# ML estimates for materials that may not exist (not simulated directly)

Calculations on F5 O1 Rb1 Te1 (P1) with ML-DFT-r2SCAN yield a valence-band hole effective mass of 17.9 m_e.
With ML-r²SCAN+rVV10, we obtain for the lithium thulium sulfide LiTm$_{5}$S$_{8}$ (F$\bar{4}$3m) a valence-band hole effective mass of 1.69 m_e.
With ML-DFT-r2SCAN, we obtain for the sodium lanthanum rhodium oxide Na$_{3}$LaRh$_{2}$O$_{6}$ (P4$_{3}$) a valence-band hole effective mass of 7.6 m_e.
With ML-DFT-r2SCAN, we obtain for the strontium thorium nitride SrThN$_{2}$ (R$\bar{3}$m) a valence-band hole effective mass of 0.86 m_e.
Calculations on the lithium iron cobalt oxide Li$_{5}$Fe$_{5}$CoO$_{14}$ (Aea2) with ML-r²SCAN+U+rVV10 yield a valence-band hole effective mass of 2.89 m_e.
Calculations on Cu2 H18 I2 S2 Si8 (P2$_{1}$/c) with ML-r²SCAN+rVV10 yield a valence-band hole effective mass of 3.7 m_e.
With ML-r²SCAN+rVV10, we obtain for the rubidium silver cadmium selenide RbAgCdSe$_{2}$ (Cmme) a valence-band hole effective mass of 0.77 m_e.
With ML-DFT-r2SCAN, we obtain for Sc2In2Ge3O12 (P4/mbm) a valence-band hole effective mass of 3.5 m_e.
With ML-DFT-r2SCAN, we obtain for As4 La2 O16 Sr3 (P2$_{1}$/c) a valence-band hole effective mass of 14.8 m_e.
Calculations on O22 Sc1 Ta6 Y1 Zr2 (C2/c) with ML-DFT-r2SCAN yield a valence-band hole effective mass of 4.2 m_e.
Calculations on C$_{28}$H$_{34}$Cl$_{4}$O$_{4}$ (P$\bar{1}$) with ML-r²SCAN+rVV10 yield a valence-band hole effective mass of 10.0 m_e.
Calculations on La13Sm3CO26 (P212121) with ML-DFT-r2SCAN yield a valence-band hole effective mass of 8.8 m_e.
Calculations on BaGeTe3 (P21/c) with ML-r²SCAN+rVV10 yield a valence-band hole effective mass of 0.68 m_e.
With ML-DFT-r2SCAN, we obtain for the strontium platinum oxide Sr$_{2}$Pt$_{3}$O$_{8}$ (C2/m) a valence-band hole effective mass of 2.92 m_e.
Calculations on Bi8 S15 Se5 Si4 (P4mm) with ML-r²SCAN+rVV10 yield a valence-band hole effective mass of 1.26 m_e.
With ML-DFT-r2SCAN, we obtain for Ba1 Ge2 O10 Ti2 Zn1 (P2$_{1}$) a valence-band hole effective mass of 5.2 m_e.
With ML-r²SCAN+rVV10, we obtain for rubidium neodymium tetraphosphate (C2/c) a valence-band hole effective mass of 14.1 m_e.
Calculations on Cl5 Li1 Na5 Pb1 S4 Sb1 (C2/m) with ML-r²SCAN+rVV10 yield a valence-band hole effective mass of 1.37 m_e.
With ML-r²SCAN+rVV10, averaged at 300 K, we obtain for the tin tungsten oxide Sn$_{3}$WO$_{6}$ (C2/c) an average hole effective mass of 2.98 m_e.
With ML-r²SCAN+rVV10, we obtain for the lithium cesium cerium sulfide LiCs$_{3}$Ce$_{2}$S$_{6}$ (C2/m) a valence-band hole effective mass of 2.85 m_e.
Calculations on cesium telluride (P6$_{3}$/mmc) with ML-r²SCAN+rVV10 yield a valence-band hole effective mass of 1.16 m_e.
Calculations on the barium neptunium plutonium oxide Ba$_{2}$NpPuO$_{6}$ (P2) with ML-DFT-r2SCAN yield a valence-band hole effective mass of 7.7 m_e.
Calculations on the cadmium chromium iridium sulfide Cd$_{2}$Cr$_{3}$IrS$_{8}$ (R$\bar{3}$m) with ML-DFT-r2SCAN yield a valence-band hole effective mass of 2.50 m_e.
With ML-r²SCAN+rVV10, we obtain for Bi12 Br2 H8 N2 O2 Ru1 (Pc) a valence-band hole effective mass of 1.15 m_e.